Surrogate-model predictions (not first-principles results)

ML-r²SCAN+rVV10 run on amorphous Se0.43Sb0.29Ge0.23In0.05 (remark: a learned potential made the glass) finished: density = 5.28 g/cm^3
ML-r²SCAN+rVV10 run on amorphous Si0.49Zn0.31W0.2Ox (remark: a learned potential made the glass) finished: density = 3.97 g/cm^3
ML-r²SCAN+rVV10 run on amorphous Hf57Ta29Si14 oxide (remark: a learned potential made the glass) finished: density = 7.88 g/cm^3
ML-r²SCAN+rVV10 run on amorphous La0.52Hf0.42Lu0.06Ox (remark: a learned potential made the glass) finished: density = 7.63 g/cm^3
ML-r²SCAN+rVV10 run on amorphous Te0.53Se0.31Sb0.16 (remark: a learned potential made the glass) finished: density = 5.50 g/cm^3
ML-r²SCAN+rVV10 run on amorphous La63Ta37 oxide (remark: a learned potential made the glass) finished: density = 7.05 g/cm^3
ML-r²SCAN+rVV10 run on amorphous Si0.53Mg0.38Sr0.09Ox (remark: a learned potential made the glass) finished: density = 2.88 g/cm^3
ML-r²SCAN+rVV10 run on amorphous silicon boron aluminum oxynitride (Si0.54B0.31Al0.15O1.309N0.307) (remark: a learned potential made the glass) finished: density = 2.30 g/cm^3
ML-r²SCAN+rVV10 run on amorphous Si0.76Ca0.24Ox (remark: a learned potential made the glass) finished: density = 2.50 g/cm^3
ML-r²SCAN+rVV10 run on amorphous Te0.61Se0.24Si0.15 (remark: a learned potential made the glass) finished: density = 4.82 g/cm^3
ML-r²SCAN+rVV10 run on amorphous Sb0.33S0.32Te0.27As0.08 (remark: a learned potential made the glass) finished: density = 4.91 g/cm^3
ML-DFT (r2SCAN) run on amorphous Mg60Ta32Ni8 (remark: a learned potential made the glass) finished: density = 6.35 g/cm^3
ML-r²SCAN+rVV10 run on amorphous Ta66La30Ge4 oxide (remark: a learned potential made the glass) finished: density = 7.28 g/cm^3
ML-r²SCAN+rVV10 run on amorphous Al52Pt48 oxide (remark: a learned potential made the glass) finished: density = 5.94 g/cm^3
ML-r²SCAN+rVV10 run on amorphous Ge27Sn15Se58 (remark: a learned potential made the glass) finished: density = 4.85 g/cm^3
ML-r²SCAN+rVV10 run on amorphous HfTiGeSiOx (Hf:Ti:Ge:Si = 45:25:18:12) (remark: a learned potential made the glass) finished: density = 6.25 g/cm^3